According to ML-DFT (r2SCAN), Mn3Pt12Ir (P4/mmm, no. 123) has a predicted E_g (with SOC) of 0.00 eV.
According to ML-hybrid DFT (HSE06), Ca5Se3O14 (Cmce) has a reflectivity below the band gap of 0.080.
At the ML-r2SCAN+U and HSE06 level, Sn2Co(PO4)2 (P21/c, no. 14) shows an intensity of the strongest infrared line of 1756 km/mol.
At the ML-DFT (r2SCAN) level, ErCuP2 (Pnma, no. 62) shows a total density of states (TDOS) at E_F of 0.131 per eV per atom.
According to ML-DFT (r2SCAN), Na2Ba3Al2F14 (I213, no. 199) has a band gap pressure coefficient of 105 meV/GPa.
According to ML-DFT (r2SCAN), SbGaIr2S6 (P21/m, no. 11) has an effective hole mass for density of states calculations of 1.53 mₑ.
At the ML-r2SCAN shifted to the HSE06 gap level, Rb2PdCr2O8 (P-1, no. 2) shows a direct absorption edge (α = 10 μm⁻¹) of 3.20 eV.
According to ML-r2SCAN+rVV10, NiAl(110) on Ta2C(01−11) (anti-CdI2 structure) (remark: this method failed a lab check) has a work of adhesion (capped at twice the metal surface energy) of 3.41 J m-2.